Approximate values: calculated results with some random noise added.

For the complex formed by Sn incorporated on the Ge sublattice and a Ge monovacancy (Sn_Ge–V_Ge) in zinc-blende SiGe (F-43m, no. 216, atomically ordered alloy) (remark: Sn_Ge–v_Ge(0) can rearrange into a lower defect; Sn_Ge(0) can rearrange into a lower defect; v_Ge(0) can rearrange into a lower defect), the approximate HSE06 hybrid DFT binding energy E_b (neutral defects, positive means attraction) is about 0.36 eV.
We consider a vacancy of O next to a vacancy of Zn in wurtzite ZnO (P63mc), for which the approximate HSE06 hybrid DFT binding energy E_b (neutral defects, positive means attraction) is about 4.27 eV.
Modelling Zr on Al's site next to Zr on Al's site in wurtzite AlN (P63mc) with approximate HSE06 hybrid DFT, one finds that the binding energy E_b (neutral defects, positive means attraction) is 0.9 eV.
When the complex formed by Hf incorporated on the Si sublattice and Mg incorporated on the Si sublattice (Hf_Si–Mg_Si) in β-Si3N4 is treated with approximate HSE06 hybrid DFT, the binding energy E_b (neutral defects, positive means attraction) is 0.53 eV.
Approximate HSE06 hybrid DFT | In on Hf's site next to Ti on Hf's site in monoclinic HfO2 (P21/c) | binding energy E_b (neutral defects, positive means attraction) | about 0.6 eV
For the complex formed by Te incorporated on the As sublattice and a Ga monovacancy (Te_As–V_Ga) in zinc-blende GaAs (F-43m, no. 216) (remark: v_Ga can rearrange into a lower defect), the binding energy E_b (neutral defects, positive means attraction) expected from approximate HSE06 hybrid DFT is about 2.19 eV.
Based on approximate HSE06 hybrid DFT, the binding energy E_b (neutral defects, positive means attraction) for the complex formed by N incorporated on the O sublattice and S incorporated on the O sublattice (N_O–S_O) in monoclinic HfO2 (P21/c, no. 14) (remark: a level of N_O–S_O may be missing) is estimated at about 0.4 eV.
We report the approximate HSE06 hybrid DFT binding energy E_b (neutral defects, positive means attraction) for the complex formed by S incorporated on the O sublattice and interstitial H (S_O–H_i) in monoclinic HfO2 (P21/c, no. 14) (remark: a level of S_O–H_i may be missing) as about 0.4 eV.
